Estimated by a model fitted to DFT

Formula & Functional & Remark & Work of separation W_sep [J m⁻²] \\
\hline
film of orthorhombic Ag2SeO4(001) on monoclinic LuNbO4(110) & ML-estimated r2SCAN+rVV10 & - & 0.9 \\
film of hexagonal LaZn5(10-10) on hexagonal Pm(0001) & ML-estimated r2SCAN+rVV10 & - & 2.54 \\
film of tetragonal Ta5Si3(110) on tetragonal CdSnAs2(110) & ML-estimated r2SCAN+rVV10 & this method failed a lab check: work of separation & 2.58 \\
Co(0001) bonded to BaF2(111) & ML-estimated r2SCAN+rVV10 & this method failed a lab check: a work of adhesion's change between two substrates & 0.51 \\
film of TiSi2(001) [Cmcm] on trigonal Nd2O2Se(0001) & ML-estimated r2SCAN+rVV10 & this method failed a lab check: work of separation & 1.24 \\
film of L12 VIr3(111) on fcc Pb(111) & ML-estimated r2SCAN+rVV10 & - & 2.56 \\
film of antiperovskite Ti3AlN(100) on orthorhombic SiSe2(010) & ML-estimated r2SCAN+rVV10 & this method failed a lab check: work of separation & 2.01 \\
Bi(0001) bonded to CeO2(111) & ML-estimated r2SCAN+rVV10 & this method failed a lab check: a work of adhesion's change between two substrates & 0.38 \\
film of fcc Au(111) on cubic ThN(110) & ML-estimated r2SCAN+rVV10 & - & 2.6 \\
film of hexagonal WC(10-11) on rhombohedral Zr3O(10-11) & ML-estimated r2SCAN+rVV10 & - & 3.77 \\
film of bcc V(100) on tetragonal InGaSb2(100) [zincblende (110)] & ML-estimated r2SCAN+rVV10 & this method failed a lab check: work of separation & 2.44 \\
film of orthorhombic Cu3Sn(100) on B2 HoRh(111) & ML-estimated r2SCAN+rVV10 & - & 2.84 \\
I-4 Ni3P(100) on Fd-3m Ge(100) & ML-estimated r2SCAN+rVV10 & this method failed a lab check: work of separation & 2.56 \\
film of hexagonal MgTe(10-10) on orthorhombic AlTaO4(001) & ML-estimated r2SCAN+rVV10 & - & 0.57 \\
film of rhombohedral AlF3(10-11) on β-NaN3(11-20) & ML-estimated r2SCAN+rVV10 & - & 0.33 \\
P42/nmc Nb4O5(100) on R-3m PtTe(0001) & ML-estimated r2SCAN+rVV10 & - & 1.77 \\
film of cubic SrS(100) on rhombohedral ZnSnF6(11-20) & ML-estimated r2SCAN+rVV10 & - & 0.84 \\
film of monoclinic HfSe3(001) on cubic SrTiO3(110) & ML-estimated r2SCAN+rVV10 & - & 0.39 \\
P63/mmc NiSb(0001) on Fm-3m Pb(100) & ML-estimated r2SCAN+rVV10 & - & 2.17 \\
film of trigonal Ta2C(10-10) on hcp Os(0001) & ML-estimated r2SCAN+rVV10 & - & 6.31 \\
Immm Nb3B4(001) on P4/mmm TiAlN2(001) [rock salt (100)] & ML-estimated r2SCAN+rVV10 & - & 2.96 \\
P63/mmc Tc(10-11) on Fd-3m LaPt2(111) & ML-estimated r2SCAN+rVV10 & - & 3.65 \\
R-3m RbDyO2(0001) on Fddd Ag2SO4(001) & ML-estimated r2SCAN+rVV10 & - & 0.46 \\
film of orthorhombic InS(100) on TiSi2-type RuAl2(001) & ML-estimated r2SCAN+rVV10 & - & 1.31 \\